Machine-learning estimates, not calculations

MgO (Fm-3m), C on the Mg site paired with a vacant Mg site / ML-predicted HSE06 (remark: shallow levels aren't counted) / +1/0 thermodynamic level (from VBM) 0.41 eV
ZnTe (F-43m), interstitial Ta diffusion, zinc-blende, charge 0 / ML-predicted r2SCAN / migration barrier 1.41 eV
zinc-blende InP, Sr on In's site next to a vacancy of P / ML-HSE06 / pair binding energy (Sr_In(-1) + v_P(+3) → Sr_In–v_P(+2)) 1.45 eV
wurtzite ZnO, complex of one Cr atom in an interstitial position and the O vacancy at nearest-neighbour separation / estimated HSE06 (remark: shallow levels aren't counted) / transition level below conduction band (+4/+3) 2.18 eV
monoclinic HfO2, B_Hf-Si_O complex / ML-HSE06 (remark: shallow levels aren't counted) / +1/-1 transition level relative to the CBM (downward) 2.14 eV
silicon, Cl_i-Co_i pair / estimated HSE06 / equilibrium binding energy at the valence band's top 0.01 eV
zircon-type HfSiO4, Cd atom occupying a Si site paired with Zn replacing a Si atom / ML-estimated HSE06 / complex binding energy for total charge +2 0.33 eV
InGaZnO4 (P2/m), complex of Hf on the Zn sublattice and one Mg atom in place of a host Ga atom at nearest-neighbour separation, an ordered alloy / surrogate HSE06 / binding energy for E_F pinned at the conduction band's bottom 0.77 eV
hexagonal BN, nearest-neighbour configuration of the Ti_B substitutional defect and the Sr_B substitutional defect / surrogate HSE06 / binding energy evaluated at the valence band's top 0.66 eV
4H-SiC, Ti-on-Si substitution directly beside the Mn interstitial / surrogate HSE06 / binding energy of the neutral pair 0.87 eV
alpha-GaN, F on N's site next to a vacancy of N / ML-estimated HSE06 (remark: shallow levels aren't counted) / transition level for +3/+1 relative to the VBM 1.97 eV
β-Si3N4 (P63/m), complex of zinc substituting for silicon and a silicon vacancy / ML-predicted HSE06 (remark: shallow levels aren't counted) / 0/-1 level below the conduction band minimum 4.49 eV
ZrSiO4, I interstitial, q = +3, zircon-type / estimated HSE06 / rate-limiting migration barrier 1.13 eV
monoclinic ZrO2 (P21/c), La on Zr's site next to Re on Zr's site / estimated HSE06 (remark: shallow levels aren't counted) / 0/-1 level relative to the VBM 3.88 eV
bixbyite In2O3, nearest-neighbor pair of germanium in place of one indium atom and boron replacing an indium atom / estimated HSE06 (remark: shallow levels aren't counted) / location of ε(+2/+1) above the valence band edge 0.58 eV
CaF2 (Fm-3m), Sn on Ca's site next to interstitial H / ML-estimated HSE06 / binding energy (positive if they attract) (Sn_Ca(0) + H_i(+1) → Sn_Ca–H_i(+1)) 1.64 eV
β-Ga2O3, 1NN complex of As occupying one Ga site with a single Fe atom replacing Ga / estimated HSE06 / binding energy (positive if they attract) (Fermi level at the host's own trapped hole's level) -0.35 eV
cubic Sc2O3 (Ia-3), La atom occupying a Sc site paired with interstitial Cl / ML-HSE06 / binding energy (positive if they attract) (La_Sc(+1) + Cl_i(+1) → La_Sc–Cl_i(+2)) 0.33 eV
rutile SnO2, indium at a tin site paired with interstitial copper / estimated HSE06 (remark: shallow levels aren't counted) / transition level above valence band (+1/0) 2.07 eV
HfZrO4 (Pc), single O vacancy and the Fe_Zr substitutional defect side by side, an ordered alloy / estimated HSE06 / stabilization energy of the pair in Fe_Zr(-2) + v_O(+2) → Fe_Zr–v_O(0) 1.61 eV
sinoite (Si2N2O), Ba on Si's site next to S on N's site / ML-HSE06 (remark: shallow levels aren't counted) / transition level above valence band (0/-1) 2.21 eV
zinc-blende ZnS, S vacancy and C on the Zn sublattice on neighbouring sites / estimated HSE06 / binding energy of the complex formed via C_Zn(-2) + v_S(0) → C_Zn–v_S(-2) 1.44 eV
2H-MoS2 (P63/mmc), P at a site normally held by S as a nearest neighbour of a single Hf atom replacing Mo / estimated HSE06 / association energy for Hf_Mo(0) + P_S(-1) + h⁺ → Hf_Mo–P_S(0) 0.4 eV
alpha-Al2O3 (R-3c), substitutional Na on the Al site and Cd substituting for Al side by side / ML-predicted HSE06 (remark: shallow levels aren't counted) / ε(-1/-2) − E_V 1.72 eV
germanium, complex of substitutional S on the Ge sublattice and a N atom at an interstitial site / ML-predicted HSE06 / binding energy (positive if they attract) (between neutral defects) 1.42 eV
Cu2O (Pn-3m), Be_Cu-Cd_Cu pair / ML-predicted HSE06 (remark: shallow levels aren't counted) / CBM-referenced depth of ε(+1/0) 0.78 eV
rutile TiO2, B_Ti-N_i pair / ML-estimated HSE06 (remark: shallow levels aren't counted) / (+4/+3) level measured from the valence band maximum 0.48 eV
quartz-type GeO2, Al substituting for Ge and the Be-on-Ge substitution on neighbouring sites / ML-estimated HSE06 (remark: shallow levels aren't counted) / (-2/-3) level measured from the valence band maximum 4.09 eV
α-quartz SiO2 (P3221), Al on the Si site next to a Si interstitial / surrogate HSE06 / binding energy of the pair in charge state -2 -0.55 eV
diamond, complex of an extra Li atom between lattice sites and an extra O atom between lattice sites at nearest-neighbour separation / surrogate HSE06 (remark: shallow levels aren't counted) / +1/-1 ionization level above the VBM 2.84 eV
cubic Y2O3, Ta on Y's site next to a vacancy of O / ML-estimated HSE06 / energy released by the reaction Ta_Y(+1) + v_O(0) → Ta_Y–v_O(+1) 0.51 eV
zinc-blende ZnSe, substitutional Sb on the Zn sublattice diffusing with a Zn vacancy with charge +1 / ML-HSE06 / hopping barrier for long-range diffusion 1.89 eV